Machine-learning estimates for materials that may not exist (not calculations)

Formula & Space group & System & Method & Remark & Result \\
\hline
La$_4$YTe$_5$ & I4/mmm & - & ML-DFT-HSE06 & - & predicted band gap 0.00 eV \\
amorphous silicon aluminum calcium oxide (Al/(Si+Al+Ca) = 0.28, Ca/(Si+Al+Ca) = 0.07) & - & - & ML-r2SCAN+rVV10 & a learned potential made the glass & density 2.44 g/cm³ \\
Ca2Hf2Al6C7 & P-3m1 & (20-21) surface & ML-DFT-r2SCAN & - & adsorption energy of H by r2SCAN -1.12 eV \\
Nb$_5$Pt$_2$Al & I4/mcm & - & ML-DFT-r2SCAN & - & plasma frequency 2.86 eV \\